Predictions of a model fitted to DFT for known or invented materials:

crystal  method  remark  work of separation [J/m²]
Fe (110) on a TaN-terminated TaN (0001) (ε-TaN structure) substrate  ML-r2SCAN+rVV10  this method failed a lab check  3.4